Predictions of a model fitted to DFT for real and hypothetical materials (not simulated directly):

When SiGe11N16 (Pm) is calculated with ML-r2SCANh, the volume is 12.0 Å^3/atom. When Ba$_{2}$Y$_{2}$Si$_{4}$O$_{13}$ (#15) is calculated with ML-DFT (r2SCAN), the volume is 13.8 Å^3/atom. We ran ML-r2SCAN+U on Li$_{2}$Ni$_{4}$O$_{5}$ (#164) and found that its volume is 8.74 Å^3/atom. We ran ML-r2SCAN+rVV10 on Nd3Co3Si6Sb (Fm-3m) and found that its volume is 17.6 Å^3/atom. When YCo$_{2}$Ge (#63) is calculated with ML-DFT (r2SCAN), the volume is 16.2 Å^3/atom. When Y$_{3}$ThTe$_{2}$ (#221) is calculated with ML-DFT (r2SCAN), the volume is 29.3 Å^3/atom. We ran ML-DFT (r2SCAN) on Mg$_{3}$Sc$_{4}$Zn$_{2}$In$_{5}$Pt$_{3}$ (#35) and found that its volume is 19.7 Å^3/atom. We ran ML-DFT (r2SCAN) on Y$_{5}$SnS$_{4}$ (#87) and found that its volume is 22.9 Å^3/atom. When Mg3Be2Cu6Si3Te3S11 (P3m1) is calculated with ML-hybrid DFT (HSE06), the volume is 19.9 Å^3/atom. When Rh$_{3}$CuZn$_{4}$ (#139) is calculated with ML-DFT (r2SCAN), the volume is 13.0 Å^3/atom. We ran ML-DFT (r2SCAN) on HfTa8W3N4 (C2/m) and found that its volume is 14.3 Å^3/atom. We ran ML-DFT (r2SCAN) on weberite-type La$_{3}$NbO$_{7}$ (#62) and found that its volume is 15.2 Å^3/atom.